Rb7Mn2I11 (C2) | ML-r²SCAN+U+rVV10 | electron band mass: 1.37 m_0
V3Ti on amorphous Al2O3 | ML-DFT-r2SCAN (remark: a learned potential made the glass; this method failed a lab check) | effective work function of the metal on the dielectric: 3.76 eV
KNb0.5Sb0.5O3/La0.5Y0.5Sc0.5In0.5O3 on PrScO3(001) | an ML model of a dielectric-dependent hybrid + spin-orbit coupling (remark: this method failed a lab check) | valence-band offset (first layer minus the second layer): -0.19 eV
a-SiO2/a-HfO2 (oxide layer: 75% P + 25% Sc) | ML-DFT-r2SCAN (remark: a learned potential made the glass; this method failed a lab check; the HfO2 is largely crystalline) | threshold voltage shift ΔVth: -0.395 V
Hf11ScRuN17 (Pa-3, No. 205) | ML-DFT-r2SCAN | hole effective mass mp*: 2.61 m_0
Y3CuP2Ru6Pt (I4mm) | ML-DFT-r2SCAN | K0: 172 GPa
CGe3O8 (I-42m, No. 121) | ML-DFT-HSE06 | static εr: 6.8
bcc In, Sr as a dilute alloying solute | ML-DFT-r2SCAN | solution energy relative to the elemental solute: -1.37 eV
LiPtGe(111) surface (Pnma, No. 62) | ML-DFT-r2SCAN | surface energy γ: 0.87 J/m^2
Fe(110) in contact with HfO2(001) (baddeleyite type) | ML-r²SCAN+rVV10 with HSE06 band edges | n-type SBH: 1.64 eV
In6Ni3Bi5 (Pccm, No. 49) | ML-DFT-PBEsol | predicted bandgap: 0.00 eV
SrAcScO4 (I4mm) | ML-DFT-HSE06 | high-frequency dielectric constant: 3.92
Hf4Ta4Mn2Zn3Mo3 (P1, No. 1) | ML-DFT-r2SCAN | K0: 156 GPa
Y2AlRh2F15 (R-3c, No. 167) | ML-DFT-HSE06 | predicted bandgap: 4.17 eV
CrRh3O6 (Pbca, No. 61) | ML-r²SCAN+U | predicted bandgap: 1.22 eV
K4Ta3NbAg8Se16 (P2_1, No. 4) | ML-r²SCANh | static εr: 7.1
Fe2Al5Ge3(10-1) surface (P1, No. 1) | ML-DFT-r2SCAN | WF: 4.33 eV
LuNiSb(100)/BaZrN2(001) | ML-r²SCAN+rVV10 with HSE06 band edges | valence-band offset (film minus the substrate): 1.23 eV
Cu(001) in contact with Nb-terminated 211 MAX-structured Nb2AlC(0001) | ML-r²SCAN+rVV10 (remark: this method failed a lab check) | interfacial cleavage energy: 4.33 J/m^2
Zr2Mn3Ge (C2/m) | ML-DFT-r2SCAN | G-modulus: 79 GPa
In0.625Al0.375As0.6875Sb0.3125/GaAs1−xSbx (x = 0.9375) interface, strained to GaAs0.875Sb0.125 (001) | ML-HSE06 + spin-orbit coupling (remark: this method failed a lab check) | conduction-band offset (second layer minus the first layer): 0.26 eV
weberite-type Y3TaO7 (C222_1, No. 20), Zr-for-Y substitution | an ML model of the study of a defect (r²SCAN, against HSE06's band edges) (remark: further charges may be stable) | E_f(defect) at EF = (EV + EC)/2 for the most favorable chemical potentials: -0.89 eV
CuNbO3 (C2/m, No. 12), W-for-Nb substitution, optimal growth conditions for forming the defect | ML-r²SCAN with HSE06 band edges (remark: further charges may be stable) | defect formation enthalpy with the Fermi energy at midgap: 0.22 eV
amorphous Si-La-Sc-O-N (cation ratio Si:La:Sc = 62:25:13, N/(N+O) = 0.36) | ML-DFT-r2SCAN (remark: a learned potential made the glass) | formation energy E_f: -2.52 eV per atom